VSn2 on ZnO(000-1) by ML-r²SCAN -> interface energy -0.16 J/m²
MoN on AlGaAs2(110) by ML-r²SCAN -> interface energy -2.41 J/m²
ZrRu2 on GaAs(110) by ML-r²SCAN -> interface energy 0.42 J/m²
TiCu₂Al/GaSb(001) stack by ML-r²SCAN -> interface energy 0.99 J/m²
PdGe/AlGaAs₂(110) stack by ML-r²SCAN -> interface energy 0.83 J/m²
TiRh₃/BeTe(001) stack by ML-r²SCAN -> interface energy 0.62 J/m²
C₄₉-TiSi₂/AlN(0001) stack by ML-r²SCAN -> interface energy 2.02 J/m²
ZrSi₂/c-BN(110) stack by ML-r²SCAN -> interface energy 2.83 J/m²
NbRh/InP(110) stack by ML-r²SCAN -> interface energy 0.18 J/m²
HfAl₃/GaN(0001) stack by ML-r²SCAN -> interface energy -0.50 J/m²
Gd5Si3 on InAlP2(001) by ML-r²SCAN -> interface energy -1.10 J/m²
MoP on 6H-SiC(0001) by ML-r²SCAN -> interface energy 1.76 J/m²
V₃Ge/GaN(0001) stack by ML-r²SCAN -> interface energy 1.12 J/m²
PdCoO₂/3C-SiC(001) stack by ML-r²SCAN -> interface energy -2.79 J/m²
TaNi₂Ga/AlGaAs₂(001) stack by ML-r²SCAN -> interface energy 1.00 J/m²
TiN/Si(001) stack, with interfacial Al by ML-r²SCAN -> interface energy 1.78 J/m²
ZrIr₂/BP(001) stack by ML-r²SCAN -> interface energy 1.26 J/m²
CoSi/AlGaSb₂(110) stack by ML-r²SCAN -> interface energy 1.46 J/m²
HfC/Si(111) stack by ML-r²SCAN -> interface energy 1.07 J/m²
PdIn/InGaAs₂(110) stack by ML-r²SCAN -> interface energy 0.76 J/m²
TiNi/c-BN(110) stack by ML-r²SCAN -> interface energy 2.67 J/m²
Ni₂In/ZnO(101̄0) stack by ML-r²SCAN -> interface energy 0.69 J/m²
ZrRuSi/InAlP₂(001) stack by ML-r²SCAN -> interface energy 0.35 J/m²
YSi/InAs(110) stack by ML-r²SCAN -> interface energy -0.46 J/m²